Output of a DFT surrogate for real and hypothetical materials:

At the ML-r2SCAN level, SrCaBiNbO$_6$ (R3, No. 146) shows a shear elastic modulus of 44.1 GPa.

According to ML-r2SCAN, YTi3S6 (R-3) has a shear elastic modulus of 42.0 GPa.

According to ML-r2SCAN, Ca$_8$Zn$_2$Al (Immm, No. 71) has a shear elastic modulus of 15.1 GPa.

According to ML-r2SCAN, MgHf$_4$Nb$_6$Bi$_4$C$_8$ (P2/m, No. 10) has a shear elastic modulus of 54 GPa.